These calculated values have been blurred a little, so none is exact

With approximate HSE06, we obtain for the first-neighbour pair formed by C at a site normally held by N and P substituting for N in wurtzite GaN in P63mc a +3/+1 ionization level above the VBM of 0.32 eV.
Calculations on a nearest-neighbor pair of Al on the Hf site and Al at a Hf site in baddeleyite-type HfO2 with approximate HSE06 yield a complex binding energy for total charge -2 of 0.23 eV.
Calculations on the nearest-neighbour configuration of the Cl_i defect and one Ge atom in place of a host Si atom in silicon with approximate HSE06 yield a neutral binding energy of -0.21 eV.
With approximate HSE06, we obtain for a nearest-neighbor pair of a Si atom occupying an Al site and C substituting for O in α-Al2O3 in R-3c a ε(+3/+2) above the valence band maximum of 1.62 eV.